These calculated values have been blurred a little, so none is exact.

The pairing energy (positive means attraction) for neutral pair from neutral constituents that approximate HSE06 assigns to the vacancy–H complex (v_Hf–Hᵢ) in m-HfO₂ (remark: the host may rearrange around v_Hf–H_i(0); the host may rearrange around v_Hf(0)) is 4.8 eV.
Approximate HSE06 predicts the pairing energy (positive means attraction) for neutral pair from neutral constituents for the Ga–W complex (Ga_Zn–W_In) in monoclinic Ga1 In1 O4 Zn1 (No. 10, ordered alloy phase) to be about 0.0 eV.
The approximate HSE06 pairing energy (positive means attraction) for neutral pair from neutral constituents for the Sn–vacancy complex (Sn_Ga–v_In) in monoclinic Ga1 In1 O4 Zn1 (No. 10, ordered alloy phase) (remark: Sn_Ga–v_In(0) can rearrange into a lower defect; Sn_Ga–v_In can rearrange into a lower defect; the host may rearrange around v_In(0)) is 2.41 eV.
If you need the pairing energy (positive means attraction) for neutral pair from neutral constituents for the Al–F complex (Al_Ga–F_O) in monoclinic Ga1 In1 O4 Zn1 (No. 10, ordered alloy phase), approximate HSE06 gives about 0.1 eV.
Density functional theory with approximate HSE06 puts the pairing energy (positive means attraction) for neutral pair from neutral constituents for the C–Cl complex (C_O–Cl_O) in corundum (Al₂O₃) at about 5.0 eV.
We consider Hf on Zr's site next to Sc on Zr's site in monoclinic ZrO2 (P21/c), for which the approximate HSE06 pairing energy (positive means attraction) for neutral pair from neutral constituents is 0.0 eV.
[approximate HSE06] The pairing energy (positive means attraction) for neutral pair from neutral constituents for the C–Hf complex (C_O–Hf_Si) in α-quartz SiO₂ (No. 154) is about -0.41 eV.
With approximate HSE06, the pairing energy (positive means attraction) for neutral pair from neutral constituents for Cl on Te's site next to P on Te's site in ZnTe (F-43m) is 2.9 eV.
What does approximate HSE06 give for the pairing energy (positive means attraction) for neutral pair from neutral constituents of the Li–Si complex (Li_Al–Si_Al) in wurtzite AlN (No. 186)? about 5.48 eV.
Evaluating the pairing energy (positive means attraction) for neutral pair from neutral constituents for the P–Y complex (P_Si–Y_Hf) in tetragonal Hf1 O4 Si1 (No. 141) with approximate HSE06 gives about 6.30 eV.
Turning to the Sc–Si complex (Sc_Zr–Si_Zr) in monoclinic ZrO₂, the approximate HSE06 pairing energy (positive means attraction) for neutral pair from neutral constituents amounts to 0.9 eV.
System: the Pd–H complex (Pd_Si–Hᵢ) in c-Si; functional: approximate HSE06; pairing energy (positive means attraction) for neutral pair from neutral constituents: about 1.24 eV.
Result for the C–N complex (C_Si–N_C) in 3C-SiC (No. 216), approximate HSE06 level, pairing energy (positive means attraction) for neutral pair from neutral constituents: about 0.83 eV.
In the case of the Al–As complex (Al_Ge–As_Ge) in rutile GeO₂ (No. 136), the pairing energy (positive means attraction) for neutral pair from neutral constituents from approximate HSE06 is about 4.52 eV.
We report the approximate HSE06 pairing energy (positive means attraction) for neutral pair from neutral constituents for the Sc–H complex (Sc_Hf–Hᵢ) in monoclinic HfO₂ (No. 14) as about 5.1 eV.
The pairing energy (positive means attraction) for neutral pair from neutral constituents obtained with approximate HSE06 for the Na–Li complex (Na_Zn–Liᵢ) in B4 ZnO (remark: a level of Na_Zn may be missing) is 3.08 eV.
With approximate HSE06, the pairing energy (positive means attraction) for neutral pair from neutral constituents for Mo on In's site next to Sn on In's site in bixbyite In2O3 (Ia-3) is -0.02 eV.
In this work, the pairing energy (positive means attraction) for neutral pair from neutral constituents for S on As's site next to Te on As's site in CuAu-I ordered InGaAs2 (P-4m2, an ordered alloy) at the approximate HSE06 level is about -0.1 eV.
